Estimated by a model fitted to DFT

crystal; theory; remark; result
Pnma PdSi(101) on Pnma Sr2Ge(001); ML-r2SCAN+rVV10; this method failed a lab check: work of separation; interface separation energy 1.67 J/m2
HfRu (110)/ScPO₄ (110); ML-r2SCAN+rVV10; this method failed a lab check: work of separation; interface separation energy 1.36 J/m2
fcc Co (100)/CaGa₄O₇ (110); ML-r2SCAN+rVV10; this method failed a lab check: work of separation; interface separation energy 1.65 J/m2
Fm-3m PbF2(110) on R-3c Al2O3(0001); ML-r2SCAN+rVV10; -; interface separation energy 1.68 J/m2
Pnnm Bi2O2S(110) on R-3m LaCuO2(01-12); ML-r2SCAN+rVV10; -; interface separation energy 0.99 J/m2
AuSn₄ (110)/HfRu (110); ML-r2SCAN+rVV10; -; interface separation energy 2.59 J/m2
CuPd(110) on CoSi2(111) (fluorite structure); ML-r2SCAN+rVV10; this method has passed no lab check, and failed one on pairs that react; work of interfacial separation per unit area 3.69 J/m2
Pmn21 TaIrTe4(001) on Cmcm TaB(111); ML-r2SCAN+rVV10; -; interface separation energy 1.15 J/m2
I4/mmm In(001) on P63/mmc AuSn(10-11); ML-r2SCAN+rVV10; -; interface separation energy 1.41 J/m2
Pm-3m SrMg(100) on Pnma LaYO3(100); ML-r2SCAN+rVV10; this method failed a lab check: work of separation; interface separation energy 1.11 J/m2
PdTe (101̄0)/TiAl (001); ML-r2SCAN+rVV10; -; interface separation energy 3.21 J/m2
ZrB₁₂ (111)/YCrO₃ (110); ML-r2SCAN+rVV10; this method failed a lab check: work of separation; interface separation energy 1.94 J/m2
MoGe₂ (100)/TiGe₂ (010); ML-r2SCAN+rVV10; -; interface separation energy 2.38 J/m2
Re (0001)/Nb₃Ge (111); ML-r2SCAN+rVV10; -; interface separation energy 4.16 J/m2
SrAgP (101̄0)/tetragonal GeO₂ (100); ML-r2SCAN+rVV10; -; interface separation energy 0.68 J/m2
SrCaSi (100)/Ca₃PN (100); ML-r2SCAN+rVV10; -; interface separation energy 1.33 J/m2
AlSb (111)B/GaSb (111)B; ML-r2SCAN+rVV10; -; interface separation energy 1.46 J/m2
Ir₂Si (001)/MgMoN₂ (0001); ML-r2SCAN+rVV10; this method failed a lab check: work of separation; interface separation energy 2.48 J/m2
Pm-3m CoAl(110) on Fm-3m ThN(100); ML-r2SCAN+rVV10; -; interface separation energy 2.44 J/m2
K (110)/NbGa₃ (001); ML-r2SCAN+rVV10; -; interface separation energy 1.07 J/m2
P4/mmm TaRu(101) on I4/m Hf5Te4(110); ML-r2SCAN+rVV10; -; interface separation energy 2.3 J/m2
SnS₂ (0001)/InSb (110); ML-r2SCAN+rVV10; -; interface separation energy 0.21 J/m2
TiGa₃ (112)/RbAu (100); ML-r2SCAN+rVV10; this method failed a lab check: work of separation; interface separation energy 1.16 J/m2
Pm-3m MgAg(110) on Fd-3m LuRh2(110); ML-r2SCAN+rVV10; -; interface separation energy 2.79 J/m2